* InLiO6Si2 [#14], temperature: 300 K: ML-r2SCAN meta-GGA isotopically pure lattice thermal conductivity 4 W/(m K)
* R3m BaTiO3(11-20) on P42/mnm SnO2(110): ML-r2SCAN+rVV10 with HSE06 band edges valence offset (film less substrate) 0.3 eV
* β-Ga2O3/β-Al0.25In0.5Ga1.25O3 heterostructure (substrate: β-Al1.25Ga0.75O3(−201)): an ML model of a dielectric-dependent hybrid + spin-orbit coupling (remark: this method failed a lab check) electron barrier from the first layer into the second -0.2 eV
* PbSr39O40 [Fmmm]: ML-HSE06 hybrid DFT estimated band gap 3.8 eV
* Si(111) contacted by BeAl2: ML-r2SCAN meta-GGA interface energy 0.9 J/m²
* CaGaHgO6Sb [#14]: ML-r2SCAN+rVV10 bulk modulus 165 GPa
* GaN with an a-Ho0.6Ti0.4O1.7 overlayer: ML-r2SCAN with hybrid band edges (remark: a learned potential made the glass; this method failed a lab check; 4f levels left out) electron barrier 1.2 eV
* AlAuZr [#187]: ML-PBEsol + spin-orbit coupling phonon-limited resistivity at 300 K 44 μΩ cm